Estimates for ideal, clean interfaces

ML-estimated r2SCAN+rVV10 predicts that Mg(0001) [P63/mmc] on CdS(0001)A [P63mc] (remark: this method failed a lab check: work of separation) has a separation work of 1.27 J/m^2.
ML-estimated r2SCAN+rVV10 predicts that FeNi(100) [P4/mmm] on Fe3Al2Si4(001) [Cmcm] has a separation work of 4.23 J/m^2.
ML-estimated r2SCAN+rVV10 predicts that WB(001) [I41/amd] on BeSe(100) [F-43m] (remark: this method failed a lab check: work of separation) has a separation work of 1.26 J/m^2.
ML-estimated r2SCAN+rVV10 predicts that ScSi(001) [Cmcm] on Fe2B(001) [I4/mcm] has a separation work of 3.25 J/m^2.
ML-estimated r2SCAN+rVV10 gives TiIr3(111) [Pm-3m] on Mg2V2O7(001) [P-1] (remark: this method failed a lab check: work of separation) a separation work of 1.45 J/m^2.
ML-estimated r2SCAN+rVV10 gives Nb3B2(110) [P4/mbm] on LaMg(110) [Pm-3m] a separation work of 3.15 J/m^2.
ML-estimated r2SCAN+rVV10 predicts that Fd-3m ZrMo2(111) on P4/mcc NbTe4(111) has a separation work of 3.2 J/m^2.
ML-estimated r2SCAN+rVV10 predicts that NbIr(101) [P4/mmm] on CaZnF4(101) [I41/a] (remark: this method failed a lab check: work of separation) has a separation work of 1.84 J/m^2.
ML-estimated r2SCAN+rVV10 gives LuS(100) [Fm-3m] on W2C(010) [Pbcn] a separation work of 2.66 J/m^2.
ML-estimated r2SCAN+rVV10 predicts that CuAl(001) [C2/m] on AlO2H(100) [Pnma] (remark: this method failed a lab check: work of separation) has a separation work of 0.67 J/m^2.
ML-estimated r2SCAN+rVV10 gives Pm-3m Ti3InN(100) on I4/m Ti4O5(001) a separation work of 3.01 J/m^2.
ML-estimated r2SCAN+rVV10 predicts that FeCo(110) [Pm-3m] on As2S3(010) [P21/c] (remark: this method failed a lab check: work of separation) has a separation work of 2.28 J/m^2.
ML-estimated r2SCAN+rVV10 gives YSi(111) [Cmcm] on BN(0001) [P63/mmc] (remark: this method failed a lab check: work of separation) a separation work of 0.32 J/m^2.
ML-estimated r2SCAN+rVV10 predicts that Pnma Co2Si(001) on R-3m BaTiF6(10-10) (remark: this method failed a lab check: work of separation) has a separation work of 0.41 J/m^2.
ML-estimated r2SCAN+rVV10 gives TaMoN(001) [P4/nmm] on ZnTe(100) [F-43m] (remark: this method failed a lab check: work of separation) a separation work of 1.02 J/m^2.
ML-estimated r2SCAN+rVV10 predicts that FeP2(010) [Pnnm] on SiC(110) [F-43m] has a separation work of 2.39 J/m^2.
ML-estimated r2SCAN+rVV10 predicts that Na(110) deposited on NaCl(110) (remark: this method failed a lab check: a work of adhesion's change between two substrates) has an ideal work of separation (W_sep) of 0.33 J/m^2.
ML-estimated r2SCAN+rVV10 predicts that BaPd(010) [Cmcm] on Sr2Nb5O9(001) [P4/mmm] has a separation work of 0.91 J/m^2.
ML-estimated r2SCAN+rVV10 gives Ir(100) [Fm-3m] on TiTc(110) [Pm-3m] a separation work of 6.19 J/m^2.
ML-estimated r2SCAN+rVV10 predicts that IrGe(011) [Pnma] on MgI2(0001) [P-3m1] (remark: this method failed a lab check: work of separation) has a separation work of 0.36 J/m^2.
ML-estimated r2SCAN+rVV10 gives Ru2B3(10-10) [P63/mmc] on PtCoO2(11-20) [R-3m] a separation work of 3.03 J/m^2.
ML-estimated r2SCAN+rVV10 predicts that LiPd(10-11) [P-6m2] on Fe2B(001) [I4/mcm] has a separation work of 3.55 J/m^2.
ML-estimated r2SCAN+rVV10 predicts that NbN(100) [Fm-3m] on ZrGeO4(001) [I41/a] (remark: this method failed a lab check: work of separation) has a separation work of 1.36 J/m^2.
ML-estimated r2SCAN+rVV10 predicts that HoTl(100) [Pm-3m] on Cr5B3(001) [I4/mcm] has a separation work of 4.26 J/m^2.